| compound | space group | theory | remark | result |
|---|---|---|---|---|
| CaThV2O8 | I-4m2, No. 119 | ML-DFT-HSE06 | - | predicted Eg 4.6 eV |
| β-Al0.25In0.25Ga1.5S3/β-Al0.5In0.5GaO3 heterojunction (substrate: β-Ga2O3(010)) | - | an ML model of a dielectric-dependent hybrid+SOC | this method failed a lab check | CBO (β-Al0.5In0.5GaO3 − β-Al0.25In0.25Ga1.5S3) -0.2 eV |